Properties predicted by machine learning for possibly hypothetical materials.

Calculations on the ferroelectric orthorhombic HfO2(100)/AlP(100) interface, fit 2 with ML-r2SCAN+rVV10 (remark: this method failed a lab check) yield an interface separation energy of 1.83 J m⁻².